{"formula": "melt-quenched amorphous Si₁₈.₈Y₁₀.₈Al₁₀.₄O₄₁.₄N₁₈.₆", "xc": "ML-DFT (r2SCAN)", "remark": "a learned potential made the glass", "per-atom formation energy [eV/atom]": -2.59}
{"formula": "melt-quenched amorphous arsenic-antimony-tellurium (23 at.% As, 37 at.% Sb and 40 at.% Te)", "xc": "ML-r2SCAN+D3", "remark": "a learned potential made the glass", "per-atom formation energy [eV/atom]": 0.05}
{"formula": "amorphous Sb18Ga12Si15Te47Se8", "xc": "ML-r2SCAN+D3", "remark": "a learned potential made the glass", "per-atom formation energy [eV/atom]": -0.10}
{"formula": "amorphous silicon magnesium tantalum oxynitride (Si0.53Mg0.38Ta0.09O1.473N0.128)", "xc": "ML-DFT (r2SCAN)", "remark": "a learned potential made the glass", "per-atom formation energy [eV/atom]": -2.76}
{"formula": "melt-quenched amorphous gallium-germanium-antimony-selenium (15 at.% Ga, 5 at.% Ge, 14 at.% Sb and 66 at.% Se)", "xc": "ML-r2SCAN+D3", "remark": "a learned potential made the glass", "per-atom formation energy [eV/atom]": -0.31}
{"formula": "melt-quenched amorphous germanium-tellurium-selenium (16 at.% Ge, 79 at.% Te and 5 at.% Se)", "xc": "ML-r2SCAN+D3", "remark": "a learned potential made the glass", "per-atom formation energy [eV/atom]": 0.07}
{"formula": "melt-quenched amorphous Si₁₉.₅La₁₇.₁Ti₃.₂O₃₉.₂N₂₁.₁", "xc": "ML-DFT (r2SCAN)", "remark": "a learned potential made the glass", "per-atom formation energy [eV/atom]": -2.62}
{"formula": "melt-quenched amorphous Ta₁₉.₇Si₁₀.₇Al₄.₁O₄₂.₅N₂₂.₉", "xc": "ML-DFT (r2SCAN)", "remark": "a learned potential made the glass", "per-atom formation energy [eV/atom]": -2.19}
{"formula": "amorphous Y56Si38Al6 oxynitride with 30% N", "xc": "ML-DFT (r2SCAN)", "remark": "a learned potential made the glass", "per-atom formation energy [eV/atom]": -2.83}
{"formula": "melt-quenched amorphous Si₂₃.₉In₁₄O₄₈.₄N₁₃.₇", "xc": "ML-DFT (r2SCAN)", "remark": "a learned potential made the glass", "per-atom formation energy [eV/atom]": -2.19}
{"formula": "melt-quenched amorphous Si-Y-In-O (cation ratio Si:Y:In = 71:23:6)", "xc": "ML-DFT (r2SCAN)", "remark": "a learned potential made the glass", "per-atom formation energy [eV/atom]": -3.05}
{"formula": "melt-quenched amorphous gallium-germanium-sulfur (15 at.% Ga, 36 at.% Ge and 49 at.% S)", "xc": "ML-r2SCAN+D3", "remark": "a learned potential made the glass", "per-atom formation energy [eV/atom]": -0.29}
{"formula": "melt-quenched amorphous Si-Al-La-O (cation ratio Si:Al:La = 70:25:5)", "xc": "ML-DFT (r2SCAN)", "remark": "a learned potential made the glass", "per-atom formation energy [eV/atom]": -3.00}
{"formula": "melt-quenched amorphous gallium-antimony-selenium-sulfur (25 at.% Ga, 11 at.% Sb, 44 at.% Se and 20 at.% S)", "xc": "ML-r2SCAN+D3", "remark": "a learned potential made the glass", "per-atom formation energy [eV/atom]": -0.45}
{"formula": "amorphous Mg34Al29Sb20Ti17 oxide", "xc": "ML-DFT (r2SCAN)", "remark": "a learned potential made the glass", "per-atom formation energy [eV/atom]": -2.77}
{"formula": "melt-quenched amorphous Si₁₉.₆Al₁₆.₄Ti₃.₁O₄₂.₆N₁₈.₃", "xc": "ML-DFT (r2SCAN)", "remark": "a learned potential made the glass", "per-atom formation energy [eV/atom]": -2.38}
{"formula": "melt-quenched amorphous Mg-Ta-Si-O (cation ratio Mg:Ta:Si = 66:23:11)", "xc": "ML-DFT (r2SCAN)", "remark": "a learned potential made the glass", "per-atom formation energy [eV/atom]": -2.93}
{"formula": "melt-quenched amorphous Al₁₇.₂Si₁₅.₆Ti₇.₂O₃₇.₂N₂₂.₈", "xc": "ML-DFT (r2SCAN)", "remark": "a learned potential made the glass", "per-atom formation energy [eV/atom]": -2.27}
{"formula": "amorphous Al69Si23Dy8 oxide", "xc": "ML-DFT (r2SCAN)", "remark": "a learned potential made the glass", "per-atom formation energy [eV/atom]": -3.09}
{"formula": "amorphous Al56Ta33Ti5Se6 oxide", "xc": "ML-DFT (r2SCAN)", "remark": "a learned potential made the glass", "per-atom formation energy [eV/atom]": -2.98}
{"formula": "amorphous Ge11Ga13Se76", "xc": "ML-r2SCAN+D3", "remark": "a learned potential made the glass", "per-atom formation energy [eV/atom]": -0.21}
{"formula": "melt-quenched amorphous (Al₀.₄₉Sc₀.₂₆La₀.₂₅)₂O₃", "xc": "ML-DFT (r2SCAN)", "remark": "a learned potential made the glass", "per-atom formation energy [eV/atom]": -3.41}
{"formula": "melt-quenched amorphous Si-Ta-Al-O (cation ratio Si:Ta:Al = 53:41:6)", "xc": "ML-DFT (r2SCAN)", "remark": "a learned potential made the glass", "per-atom formation energy [eV/atom]": -2.93}
{"formula": "amorphous As79Y21 oxynitride with 29% N", "xc": "ML-DFT (r2SCAN)", "remark": "a learned potential made the glass", "per-atom formation energy [eV/atom]": -1.75}